Ir$_2$Ni$_3$ (No. 139), (001) face by ML-PBEsol => surface formation energy 2.6 J m⁻²
Cs$_2$CuCdInS$_4$ (No. 9) by ML-r2SCAN => G-modulus 12 GPa
Tl4InO (F-43m) by ML-r2SCAN => bulk modulus K 30 GPa
BaZn (No. 63) by ML-r2SCAN => bulk resistivity at room temperature 66 uOhm cm
I-42d AgAlTe2(101) on Immm Nb3B4(011) by ML-r2SCAN+rVV10 (remark: this method failed a lab check) => work of interfacial separation 2.3 J m⁻²
Ba2PuS6 (P42/nmc), interstitial H, in the growth that favours it most by ML-r2SCAN with HSE06 band edges (remark: further charges may be stable) => formation energy (E$_F$ = E$_g$/2) 1.1 eV
Sn$_3$O$_3$N$_2$ (No. 63), at 300 kelvin by ML-r2SCAN => isotopically pure lattice thermal conductivity 22 W/(m K)
MgBr$_2$(0001)/ZrC(100) interface by ML-r2SCAN+rVV10 (remark: this method failed a lab check) => work of interfacial separation 0.3 J m⁻²
ScAlN$_2$(010) [wurtzite (10-10)]/cubic TaN(100) interface by ML-r2SCAN+rVV10 (remark: this method failed a lab check) => work of interfacial separation 2.1 J m⁻²
AgBiSeS (No. 9) by ML-r2SCAN+rVV10, quasi-harmonic to first order => r2SCAN-calculated average linear thermal expansivity at T = 300 K 12 10⁻⁶/K
junction between InGaAs (In fraction 0.6875) and AlAs, strained to In$_{0.375}$Ga$_{0.625}$As (001) by ML-HSE06 + SOC (remark: this method failed a lab check) => VBM of the first layer relative to the second layer 0.5 eV
Ca$_3$Al$_{13}$InNi$_6$ (No. 140) by ML-r2SCAN => bulk modulus K 97 GPa